Q: What does ML-r2SCAN+rVV10 give for amorphous C54H18Si22O6 at 2.348 g/cm³ (remark: a learned potential made the glass)?
A: The ΔE_form is 0.02 eV per atom.

Task: estimate the ML-r2SCAN+rVV10 result for amorphous Si24In7Nb69 (remark: a learned potential made the glass).
Answer: ΔE_form -0.23 eV per atom

Q: What does ML-r2SCAN+rVV10 give for glassy Ba23.7Al21O55.3 (remark: a learned potential made the glass)?
A: The ΔE_form is -3.18 eV per atom.

Q: What does ML-r2SCAN+rVV10 give for glassy In22.1Si12.6Zn3.4O61.8 (remark: a learned potential made the glass)?
A: The ΔE_form is -2.20 eV per atom.

Task: estimate the ML-DFT-r2SCAN result for glassy TiWN (atomic ratio Ti:W:N = 54:15:31) (remark: a learned potential made the glass).
Answer: ΔE_form -0.89 eV per atom

Task: estimate the ML-DFT-r2SCAN result for melt-quenched amorphous CoNiHf (atomic ratio Co:Ni:Hf = 63:23:14) (remark: a learned potential made the glass).
Answer: ΔE_form -0.04 eV per atom

Task: estimate the ML-r2SCAN+rVV10 result for amorphous Ti72Cr22Si6 oxide (remark: a learned potential made the glass).
Answer: ΔE_form -3.00 eV per atom

Task: estimate the ML-DFT-r2SCAN result for melt-quenched amorphous FeSiB (atomic ratio Fe:Si:B = 65:8:27) (remark: a learned potential made the glass).
Answer: ΔE_form -0.05 eV per atom

Task: estimate the ML-r2SCAN+rVV10 result for glassy SiB0.137N0.233 (density 2.169 g/cm³) (remark: a learned potential made the glass).
Answer: ΔE_form 0.00 eV per atom

Task: estimate the ML-r2SCAN+rVV10 result for amorphous Ni61B28Ca11 at 2.802 g/cm³ (remark: a learned potential made the glass).
Answer: ΔE_form 0.03 eV per atom

Q: What does ML-r2SCAN+rVV10 give for glassy CuC (atomic ratio Cu:C = 51:49, density 2.778 g/cm³) (remark: a learned potential made the glass)?
A: The ΔE_form is 0.48 eV per atom.

Task: estimate the ML-DFT-r2SCAN result for amorphous Fe73B13P10Ga4 (remark: a learned potential made the glass).
Answer: ΔE_form -0.05 eV per atom

Task: estimate the ML-r2SCAN+rVV10 result for melt-quenched amorphous FeZnSb (atomic ratio Fe:Zn:Sb = 69:25:6) (remark: a learned potential made the glass).
Answer: ΔE_form 0.11 eV per atom

Q: What does ML-r2SCAN+rVV10 give for amorphous Hf62Si24Sr14 oxide (remark: a learned potential made the glass)?
A: The ΔE_form is -3.51 eV per atom.

Q: What does ML-r2SCAN+rVV10 give for glassy Al26.1Sr10.9Si6.5O43.5N13 (remark: a learned potential made the glass)?
A: The ΔE_form is -2.76 eV per atom.

Task: estimate the ML-r2SCAN+rVV10 result for glassy Ta21.8Mg11.8O66.4 (remark: a learned potential made the glass).
Answer: ΔE_form -3.04 eV per atom

Task: estimate the ML-r2SCAN+rVV10 result for glassy SiC:H (37 at.% Si, 53 at.% C and 10 at.% H, density 2.204 g/cm³) (remark: a learned potential made the glass).
Answer: ΔE_form 0.34 eV per atom

Task: estimate the ML-r2SCAN+rVV10 result for glassy Sn15.6In12.8Zr7.1O64.5 (remark: a learned potential made the glass).
Answer: ΔE_form -2.16 eV per atom

Q: What does ML-DFT-r2SCAN give for glassy TiHfTe (atomic ratio Ti:Hf:Te = 62:5:33) (remark: a learned potential made the glass)?
A: The ΔE_form is -0.40 eV per atom.

Q: What does ML-r2SCAN+rVV10 give for amorphous Nb56Ga44 oxide (remark: a learned potential made the glass)?
A: The ΔE_form is -2.51 eV per atom.

Task: estimate the ML-r2SCAN+rVV10 result for glassy Sn28.2Ga3.4In2.7O65.6 (remark: a learned potential made the glass).
Answer: ΔE_form -1.76 eV per atom

Task: estimate the ML-r2SCAN+rVV10 result for glassy SiAsTeSe (atomic ratio Si:As:Te:Se = 7:21:52:20) (remark: a learned potential made the glass).
Answer: ΔE_form 0.02 eV per atom

Q: What does ML-r2SCAN+rVV10 give for amorphous Zn45Ge46Sn9 oxide (remark: a learned potential made the glass)?
A: The ΔE_form is -1.69 eV per atom.

Task: estimate the ML-r2SCAN+rVV10 result for glassy GeSiSeS (atomic ratio Ge:Si:Se:S = 5:16:61:18) (remark: a learned potential made the glass).
Answer: ΔE_form -0.23 eV per atom

Task: estimate the ML-DFT-r2SCAN result for melt-quenched amorphous CoWFeSi (atomic ratio Co:W:Fe:Si = 34:30:24:12) (remark: a learned potential made the glass).
Answer: ΔE_form 0.15 eV per atom

Task: estimate the ML-r2SCAN+rVV10 result for glassy GeSiSbSe (atomic ratio Ge:Si:Sb:Se = 37:17:16:30) (remark: a learned potential made the glass).
Answer: ΔE_form -0.02 eV per atom

Task: estimate the ML-r2SCAN+rVV10 result for glassy B30.6P6.7O62.7 (remark: a learned potential made the glass).
Answer: ΔE_form -2.47 eV per atom

Task: estimate the ML-r2SCAN+rVV10 result for amorphous Si84La16 oxynitride with 50% N (remark: a learned potential made the glass).
Answer: ΔE_form -2.09 eV per atom

Task: estimate the ML-r2SCAN+rVV10 result for glassy Zn20.5In9.4Zr6.8Al6O57.3 (remark: a learned potential made the glass).
Answer: ΔE_form -2.26 eV per atom

Q: What does ML-r2SCAN+rVV10 give for glassy Sn23.7Ga8.7Ge2.4O65.2 (remark: a learned potential made the glass)?
A: The ΔE_form is -1.79 eV per atom.

Task: estimate the ML-r2SCAN+rVV10 result for glassy Ta19.4Zr7.7Y3.7O69.3 (remark: a learned potential made the glass).
Answer: ΔE_form -3.28 eV per atom

Q: What does ML-r2SCAN+rVV10 give for glassy Si18.3Ti11.1Na3.1P2.1O65.5 (remark: a learned potential made the glass)?
A: The ΔE_form is -3.00 eV per atom.